ML estimates for known or invented materials.

ML-r²SCAN+rVV10 predicts that tetragonal Ga₅ScSb₂Te₆S₈(110) in P4mm, no. 99 has a valence band maximum below the vacuum level of 5.49 eV. ML-r²SCAN+rVV10 predicts that rhombohedral Te₅H₇C₅ClO(011̄8) in R3, no. 146 has a valence band maximum below the vacuum level of 5.22 eV. ML-r2SCAN meta-GGA gives monoclinic strontium metavanadate(001) in C2/m, no. 12 a valence band maximum below the vacuum level of 6.90 eV. ML-r2SCAN meta-GGA gives triclinic Bi₂CuNa₃As₆S₁₂(010) in P1̄, no. 2 a valence band maximum below the vacuum level of 5.13 eV. ML-r²SCAN+rVV10 gives tetragonal FeLiI₂(102) in I4̄2d, no. 122 a valence band maximum below the vacuum level of 5.21 eV. ML-r²SCAN+rVV10 predicts that rhombohedral dialuminum triselenide(0001) in R3̄c, no. 167 has a valence band maximum below the vacuum level of 6.69 eV. ML-r2SCAN meta-GGA predicts that trigonal CsYS₂O₈(112̄1) in P3̄, no. 147 has a valence band maximum below the vacuum level of 7.31 eV. ML-r²SCAN+rVV10 gives the (110) surface of Cs7Mn4Zn7CrO15 in I4/mmm a valence band maximum below the vacuum level of 2.08 eV.